Surrogate-model predictions

According to ML-estimated r2SCAN+rVV10, stannite Ag2ZnSnS4 (001)/tetragonal Cu2CdSnS4 (001) has a work of separation of 0.98 J/m².

At the ML-estimated r2SCAN+rVV10 level, cubic PdCu3 (111)/tetragonal Ta2Si (112) shows a work of separation of 3.92 J/m².

According to ML-estimated r2SCAN+rVV10, cubic CoSi2 (111)/zircon-type NbBO4 (100) (remark: this method failed a lab check: work of separation) has a work of separation of 1.51 J/m².

At the ML-estimated r2SCAN+rVV10 level, tetragonal Nb4N5 (100)/tetragonal Ba2ZnN2 (001) (remark: this method failed a lab check: work of separation) shows a work of separation of 2.09 J/m².

At the ML-estimated r2SCAN+rVV10 level, I4/m Ti5Se4(110) on P63/mmc PtSb(10-10) shows a work of separation of 0.88 J/m².

At the ML-estimated r2SCAN+rVV10 level, P63/mmc Tb(0001) on Fddd TiSi2(010) shows a work of separation of 3.19 J/m².

At the ML-estimated r2SCAN+rVV10 level, tetragonal NbAs (103)/hexagonal YB2 (11-20) shows a work of separation of 2.1 J/m².

At the ML-estimated r2SCAN+rVV10 level, orthorhombic NiGe (001)/rhombohedral BaGeF6 (11-20) (remark: this method failed a lab check: work of separation) shows a work of separation of 0.33 J/m².

According to ML-estimated r2SCAN+rVV10, C2/m Ni3Sn4(20-1) on R-3m NaScO2(10-11) (remark: this method failed a lab check: work of separation) has a work of separation of 0.82 J/m².

At the ML-estimated r2SCAN+rVV10 level, monoclinic Al2O3 (100)/tetragonal BaO2 (110) shows a work of separation of 0.77 J/m².

At the ML-estimated r2SCAN+rVV10 level, NiAs-type RhTe (10-11)/orthorhombic PtSi (100) shows a work of separation of 2.47 J/m².

According to ML-estimated r2SCAN+rVV10, orthorhombic CaTi2O4 (001)/orthorhombic SrZnO2 (001) (remark: this method failed a lab check: work of separation) has a work of separation of 1.45 J/m².

At the ML-estimated r2SCAN+rVV10 level, fcc Pt (100)/cubic PtP2 (100) (remark: this method failed a lab check: work of separation) shows a work of separation of 3.73 J/m².

At the ML-estimated r2SCAN+rVV10 level, bct Pa (110)/cubic NaCl (100) (remark: this method failed a lab check: work of separation) shows a work of separation of 0.61 J/m².

According to ML-estimated r2SCAN+rVV10, fcc Pt (110)/cubic FeSi (110) (remark: this method failed a lab check: work of separation) has a work of separation of 4.43 J/m².

According to ML-estimated r2SCAN+rVV10, Pbcn Mo2C(010) on Pbcn V2C(110) has a work of separation of 5.45 J/m².

According to ML-estimated r2SCAN+rVV10, hexagonal Co (10-11)/tetragonal CoGa3 (001) has a work of separation of 3.33 J/m².

According to ML-estimated r2SCAN+rVV10, P63/mmc Ti(10-10) on Pmn21 Cu2ZnSiS4(110) (remark: this method failed a lab check: work of separation) has a work of separation of 2.45 J/m².

According to ML-estimated r2SCAN+rVV10, tetragonal FePt (101)/hexagonal Sc5Si3 (10-10) has a work of separation of 3.92 J/m².

According to ML-estimated r2SCAN+rVV10, bcc Li (110)/orthorhombic BiTi8O7 (010) has a work of separation of 1.57 J/m².

At the ML-estimated r2SCAN+rVV10 level, FeB-type ZrGe (110)/orthorhombic FeB (001) shows a work of separation of 2.55 J/m².

At the ML-estimated r2SCAN+rVV10 level, CsCl-type NdZn (110)/tetragonal Zr5Te4 (110) shows a work of separation of 1.42 J/m².

At the ML-estimated r2SCAN+rVV10 level, bcc Li (111)/tetragonal HfSiS (001) shows a work of separation of 1.13 J/m².

According to ML-estimated r2SCAN+rVV10, bcc Li (110)/B2 TbMg (111) has a work of separation of 1.36 J/m².